1. Ir(001) on top of FeB-type ZrSi(111): ML-r2SCAN+rVV10 (remark: this method failed a lab check) interfacial work of separation 5.13 J m⁻²
2. Cr(110) on top of ilmenite-type ZnTiO3(10−14): ML-r2SCAN+rVV10 (remark: this method failed a lab check) interfacial work of separation 2.16 J m⁻²
3. Al(001) on top of Ti-terminated tetragonal perovskite-type PbTiO3(100): ML-r2SCAN+rVV10 (remark: this method failed a lab check) interfacial work of separation 1.34 J m⁻²
4. Al(111) on top of Sr-terminated orthorhombic perovskite-type SrZrO3(010): ML-r2SCAN+rVV10 (remark: this method failed a lab check) interfacial work of separation 1.00 J m⁻²
5. Bi(0001) on top of spinel-type ZnGa2O4(001): ML-r2SCAN+rVV10 (remark: this method failed a lab check) interfacial work of separation 0.49 J m⁻²
6. Au(001) on top of ruthenium diboride-type OsB2(110): ML-r2SCAN+rVV10 (remark: this method failed a lab check) interfacial work of separation 2.74 J m⁻²
7. In(101) on top of BaO-terminated cubic perovskite-type BaSnO3(001): ML-r2SCAN+rVV10 (remark: this method failed a lab check) interfacial work of separation 0.65 J m⁻²
8. CuZn(110) on top of W-terminated CuAl2-type W2B(001): ML-r2SCAN+rVV10 (remark: this method failed a lab check) interfacial work of separation 4.10 J m⁻²
9. Mg(0001) on Ga2O3(100) (β-gallia structure): ML-r2SCAN+rVV10 (remark: this method failed a lab check) interfacial work of separation 0.90 J m⁻²
10. Pd(001) on top of rock salt-type KBr(001): ML-r2SCAN+rVV10 (remark: this method failed a lab check) interfacial work of separation 0.66 J m⁻²
11. Al(111) on WSi2(101) (molybdenum disilicide structure): ML-r2SCAN+rVV10 (remark: this method failed a lab check) interfacial work of separation 2.41 J m⁻²
12. Pd(111) on top of fluorite-type CoSi2(111): ML-r2SCAN+rVV10 (remark: this method failed a lab check) interfacial work of separation 4.19 J m⁻²
13. Fe(110) on top of C40-type NbSi2(11−21): ML-r2SCAN+rVV10 (remark: this method failed a lab check) interfacial work of separation 4.14 J m⁻²
14. Rh(111) on top of orthorhombic perovskite-type NaTaO3(120): ML-r2SCAN+rVV10 (remark: this method failed a lab check) interfacial work of separation 1.02 J m⁻²
15. Ag(001) on top of rock salt-type TaC(110): ML-r2SCAN+rVV10 (remark: this method failed a lab check) interfacial work of separation 2.54 J m⁻²
16. Au(111) on top of X1 oxyorthosilicate-type La2SiO5(100): ML-r2SCAN+rVV10 (remark: this method failed a lab check) interfacial work of separation 0.76 J m⁻²
17. CuPd(110) on B-ended HfB2(0001) (aluminium diboride structure): ML-r2SCAN+rVV10 (remark: this method failed a lab check) interfacial work of separation 4.27 J m⁻²
18. CuAu(101) on Ni2B(101) (CuAl2 structure): ML-r2SCAN+rVV10 (remark: this method failed a lab check) interfacial work of separation 3.23 J m⁻²
19. Re(0001) on top of B-terminated CuAl2-type Mo2B(001): ML-r2SCAN+rVV10 (remark: this method failed a lab check) interfacial work of separation 5.27 J m⁻²
20. Au(001) on top of GeO2(100) (rutile type): ML-r2SCAN+rVV10 (remark: this method failed a lab check) interfacial work of separation 0.49 J m⁻²
21. Sr(111) on top of rock salt-type VN(110): ML-r2SCAN+rVV10 (remark: this method failed a lab check) interfacial work of separation 2.35 J m⁻²
22. Au(111) on Ti-ended Ti2GaC(0001) (211 MAX structure): ML-r2SCAN+rVV10 (remark: this method failed a lab check) interfacial work of separation 4.33 J m⁻²
23. RuAl(110) on top of Sr-terminated cubic perovskite-type SrMoO3(001): ML-r2SCAN+rVV10 (remark: this method failed a lab check) interfacial work of separation 1.35 J m⁻²
24. La(001) on top of molybdenum disilicide-type MoSi2(101): ML-r2SCAN+rVV10 (remark: this method failed a lab check) interfacial work of separation 3.09 J m⁻²
25. Tl(0001) on top of rock salt-type VN(110): ML-r2SCAN+rVV10 (remark: this method failed a lab check) interfacial work of separation 1.46 J m⁻²
26. CuAu(101) on top of Fe2P-type Pd2Si(11−21): ML-r2SCAN+rVV10 (remark: this method failed a lab check) interfacial work of separation 2.64 J m⁻²
27. Ru(0001) on top of WC-terminated ζ-Fe2N-type W2C(110): ML-r2SCAN+rVV10 (remark: this method failed a lab check) interfacial work of separation 4.96 J m⁻²
28. Li(110) on PtCoO2(01−12) (delafossite structure): ML-r2SCAN+rVV10 (remark: this method failed a lab check) interfacial work of separation 2.94 J m⁻²
29. CuAu(101) on top of Ti-terminated Mn5Si3-type Ti5Si3(0001): ML-r2SCAN+rVV10 (remark: this method failed a lab check) interfacial work of separation 3.16 J m⁻²
30. CuPd(110) on YF3(010) (β-YF3 structure): ML-r2SCAN+rVV10 (remark: this method failed a lab check) interfacial work of separation 0.47 J m⁻²
31. Re(0001) on C(001) (diamond structure): ML-r2SCAN+rVV10 (remark: this method failed a lab check) interfacial work of separation 4.19 J m⁻²
32. Cd(0001) on top of ζ-Fe2N-type Mo2C(111): ML-r2SCAN+rVV10 (remark: this method failed a lab check) interfacial work of separation 2.27 J m⁻²